A fitted model's guesses for real and hypothetical materials:

ML-r²SCAN predicts that hexagonal Mn₂RhSc₂ in P6₃mc has an interband imaginary permittivity ε″ at 3 eV of 13.5.
ML-r²SCAN gives orthorhombic Bi₂Ga₁₁Pd₂ in Pmn2₁ an interband imaginary permittivity ε″ at 3 eV of 15.9.
ML-r²SCAN gives hexagonal B₂MgRu₃ in P6/mmm an interband imaginary permittivity ε″ at 3 eV of 13.2.
ML-r²SCAN predicts that La2W3SnB4 in P-4m2 has an interband imaginary permittivity ε″ at 3 eV of 15.3.
ML-r²SCAN+rVV10 predicts that Mn2CrSbS6 in C2/m has an interband imaginary permittivity ε″ at 3 eV of 10.2.
ML-r²SCAN predicts that tetragonal Au₃Co₃Cu₃Ni₃Te₃W in P4̄m2 has an interband imaginary permittivity ε″ at 3 eV of 13.0.
ML-r²SCAN predicts that tetragonal ScSn₂Zn in P4/mmm has an interband imaginary permittivity ε″ at 3 eV of 14.5.
ML-r²SCAN predicts that W4Ir5Zn in P4/mmm has an interband imaginary permittivity ε″ at 3 eV of 24.5.
ML-r²SCAN+rVV10 gives triclinic AsPd₄S₇ in P1 an interband imaginary permittivity ε″ at 3 eV of 11.8.
ML-r²SCAN predicts that orthorhombic NiPt₃Sc₂ in Cmmm has an interband imaginary permittivity ε″ at 3 eV of 16.5.
ML-r²SCAN predicts that tetragonal CuSbZn₂ in P4/mmm has an interband imaginary permittivity ε″ at 3 eV of 14.0.
ML-r²SCAN gives hexagonal Cu₂Mn₃RhSc₃ in P6̄2m an interband imaginary permittivity ε″ at 3 eV of 11.8.